Machine-learning estimates for materials that may not exist

| Crystal | Space group | System | Functional | Remark | Result |
|---|---|---|---|---|---|
| largely disordered HfAg gate on a-HfO₂, with 2 O/nm² at the interface | - | - | ML-DFT-r2SCAN | a learned potential made the glass; this method failed a lab check | WF_eff 3.57 eV |
| C10H9PO2Se | C2/c | - | ML-DFT-HSE06 | - | estimated bandgap energy 3.91 eV |
| Y₄Tm₃Mg₂₁RuRh₂ | R3, no. 146 | - | ML-DFT-r2SCAN | - | bare plasma frequency ωpl 2.70 eV |
| MgSc₂Ta₃H₆ | C2/m, no. 12 | - | ML-DFT-r2SCAN | - | shear modulus 55 GPa |
| Ca₃YGa₁₅CuPt₂ | P4/mmm, no. 123 | - | ML-PBEsol with spin–orbit coupling | - | electron-phonon resistivity at 300 K 24.2 μΩ·cm |
| LiMg2InSb4 | Pc | (010) surface | ML-DFT-r2SCAN | - | ionization potential (IP) 4.59 eV |
| In₄Sb₃Te₆As₃(101) surface | Fmm2, no. 42 | - | ML-r2SCAN+rVV10 | - | surface energy per unit area 0.41 J/m² |
| NaTlMnF₄ | P2₁/m, no. 11 | - | ML-r2SCAN+rVV10 | - | effective mass of holes 9.4 m₀ |
| film of Mg₂Sn(111) (Fm3̄m) on Bi₂Te₃(0001) (R3̄m) | - | - | ML-r2SCAN+rVV10 with HSE06 band edges | - | ΔEv (Mg₂Sn relative to Bi₂Te₃) 1.30 eV |
| CoSb on top of Si(110) | - | - | ML-DFT-r2SCAN | - | areal energy density of the interface 0.63 J/m² |
| Sc₄RhPt₂Zn | R3̄m, no. 166 | - | ML-DFT-r2SCAN | - | bare plasma frequency ωpl 4.72 eV |
| FeCo₈(114) surface | I4/mmm, no. 139 | - | ML-RPBE | - | DFT (RPBE) adsorption energy for O* -0.23 eV |
| palladium | - | dilute-limit Al incorporation | ML-DFT-r2SCAN | - | E_sol relative to the pure solute element -2.68 eV |
| R-3m PtTe(0001) on P42/mnm Bi2NiO6(110) | - | - | ML-r2SCAN+rVV10 with HSE06 band edges | this method failed a lab check | electron Schottky barrier -0.68 eV |
| Pt₂Ir₃Ga | P6₃/mmc, no. 194 | - | ML-DFT-r2SCAN | - | bulk modulus K 288 GPa |
| CrSb₂Se₄ | C2/m, no. 12 | - | ML-r2SCAN+rVV10 | - | bare plasma frequency ωpl 1.27 eV |